Surrogate-model predictions

surrogate HSE06 gives the C_Si-Cd_Si associate in hafnon (HfSiO4) an Eb for Fermi level in the middle of the gap (positive if bound) of 0.62 eV.
estimated HSE06 predicts that Sb on Ga's site next to Si on As's site in zinc-blende GaAs [F-43m] has an Eb for Sb_Ga^•• + Si_As′ -> (Sb_Ga-Si_As)^• (positive if bound) of 0.92 eV.
ML-predicted HSE06 predicts that the Ti_Hf-Na_i associate in hafnium zirconium oxide (HfZrO4) [Pc] (an ordered alloy) has an Eb for Ti_Hf^× + Na_i^• -> (Ti_Hf-Na_i)^• (positive if bound) of 0.35 eV.
ML-predicted HSE06 predicts that vanadium (V, which isn't a vacancy) on Si's site next to Zn on C's site in 4H-SiC [P63mc] has an Eb for Fermi level in the middle of the gap (positive if bound) of 1.7 eV.
ML-predicted HSE06 gives S on O's site next to interstitial Ni in alpha-quartz GeO2 [P3121] an Eb for S_O^× + Ni_i^× -> (S_O-Ni_i)^× (positive if bound) of 0.3 eV.
ML-HSE06 predicts that the As_Zn-Zr_In associate in indium gallium zinc oxide (InGaZnO4) [P2/m] (an ordered alloy) has an Eb for As_Zn^• + Zr_In^• -> (As_Zn-Zr_In)^•• (positive if bound) of -0.15 eV.
estimated HSE06 predicts that Ag on Si's site next to interstitial Si in diamond cubic Si [Fd-3m] has an Eb for Fermi level in the middle of the gap (positive if bound) of 3.01 eV.
ML-predicted HSE06 gives the N_i-N_i associate in monoclinic HfO2 [P21/c] an Eb for N_i^• + N_i^• -> (N_i-N_i)^•• (positive if bound) of 1.54 eV.
ML-predicted HSE06 gives the Li_i-Mn_i associate in ZrSiO4 [I41/amd] an Eb for neutral pair from neutral constituents (positive if bound) of 1.43 eV.
surrogate HSE06 gives a vacancy of Ca next to interstitial N in CaF2 [Fm-3m] an Eb for V_Ca^• + N_i^•• -> (V_Ca-N_i)^••• (positive if bound) of 2.5 eV.
estimated HSE06 gives the Ag_W-Al_W associate in 2H-WSe2 an Eb for neutral pair from neutral constituents (positive if bound) of 0.98 eV.
estimated HSE06 gives the Ag_Ga-Sn_Ga associate in beta-Ga2O3 an Eb for Ag_Ga′ + Sn_Ga^• -> (Ag_Ga-Sn_Ga)^× (positive if bound) of 0.49 eV.